Machine-learning estimates, not calculations

crystal, functional, remark, result
Hf3Te2(001) on boron suboxide (10-11), estimated r²SCAN+rVV10, this method failed a lab check: work of separation, work of separation per unit area 0.74 J/m2
lanthanum copper oxyselenide (101) on CaIn2P2(10-12), estimated r²SCAN+rVV10, -, work of separation per unit area 1.45 J/m2
Ti2AlN(10-10) on niobium carbide (100), estimated r²SCAN+rVV10, -, work of separation per unit area 1.72 J/m2
P63/mmc Co(0001) on Pm-3m SmRh(111), estimated r²SCAN+rVV10, -, work of separation per unit area 3.26 J/m2
chromium(111) on Ni3Sn4(20-1), estimated r²SCAN+rVV10, -, work of separation per unit area 3.57 J/m2
titanium ditelluride (0001) on SrTiN2(001), estimated r²SCAN+rVV10, this method failed a lab check: work of separation, work of separation per unit area 0.65 J/m2
ZrRh3(111) on Ru2B3(10-12), estimated r²SCAN+rVV10, -, work of separation per unit area 5 J/m2
yttrium dihydride (111) on RbLaO2(0001), estimated r²SCAN+rVV10, this method failed a lab check: work of separation, work of separation per unit area 0.22 J/m2
rhodium(111) deposited on barium oxide (110), estimated r²SCAN+rVV10, this method failed a lab check: a work of adhesion's change between two substrates, interface separation energy 1.52 J/m2
Hf5Ge3(10-10) on TiRe(110), estimated r²SCAN+rVV10, -, work of separation per unit area 4.98 J/m2
chrome carbide (001) on lithium fluoride (100), estimated r²SCAN+rVV10, this method failed a lab check: work of separation, work of separation per unit area 0.87 J/m2
Pm-3m HfIr3(100) on F-43m GaSb(100), estimated r²SCAN+rVV10, this method failed a lab check: work of separation, work of separation per unit area 3.82 J/m2
platinum(100) on Ir3Ge7(100), estimated r²SCAN+rVV10, -, work of separation per unit area 3.87 J/m2
silicon carbide (110) [F-43m] on BaAgP(10-10), estimated r²SCAN+rVV10, -, work of separation per unit area 1.32 J/m2
titanium dioxide (100) [P4_2/mnm] on bismuth oxyfluoride (001), estimated r²SCAN+rVV10, -, work of separation per unit area 0.44 J/m2
bcc tungsten(100) on Cu2CdSnTe4(001), estimated r²SCAN+rVV10, this method failed a lab check: work of separation, work of separation per unit area 2.73 J/m2
boron subarsenide (10-11) on rubidium auride oxide (110), estimated r²SCAN+rVV10, -, work of separation per unit area 0.53 J/m2
calcium bromide (100) on LuNiSb(100), estimated r²SCAN+rVV10, -, work of separation per unit area 0.9 J/m2
Cmcm ZrSi2(010) on C2/m CoGe(001), estimated r²SCAN+rVV10, -, work of separation per unit area 4.77 J/m2
barium oxide (100) on gadolinium scandate (001), estimated r²SCAN+rVV10, -, work of separation per unit area 0.95 J/m2
cobalt disulfide (100) on platinum(100), estimated r²SCAN+rVV10, -, work of separation per unit area 2.46 J/m2
TbHg(110) on silver indium selenide (101), estimated r²SCAN+rVV10, this method failed a lab check: work of separation, work of separation per unit area 1.78 J/m2
trigonal silica(10-10) on argon(110), estimated r²SCAN+rVV10, -, work of separation per unit area 0.15 J/m2
technetium(0001) on potassium telluride (111), estimated r²SCAN+rVV10, this method failed a lab check: work of separation, work of separation per unit area 0.86 J/m2
PrHg(111) on indium(110), estimated r²SCAN+rVV10, -, work of separation per unit area 1.96 J/m2
lead selenide (100) on Cu2CdGeTe4(001), estimated r²SCAN+rVV10, -, work of separation per unit area 0.51 J/m2
strontium metasilicate (11-1) on K2PtS2(001), estimated r²SCAN+rVV10, -, work of separation per unit area 0.32 J/m2
ditungsten carbide (010) on PtSb(10-10), estimated r²SCAN+rVV10, -, work of separation per unit area 2.55 J/m2
molybdenum phosphide (0001) on cubic cadmium sulfide (111)A, estimated r²SCAN+rVV10, this method failed a lab check: work of separation, work of separation per unit area 2.45 J/m2
Ti2GaC(0001) on nickel disilicide (110), estimated r²SCAN+rVV10, -, work of separation per unit area 4.35 J/m2
pentamolybdenum trisilicide (100) on BaMg2Bi2(10-11), estimated r²SCAN+rVV10, this method failed a lab check: work of separation, work of separation per unit area 1.65 J/m2
lanthanum dihydride (111) on CoSn(10-10), estimated r²SCAN+rVV10, -, work of separation per unit area 2.05 J/m2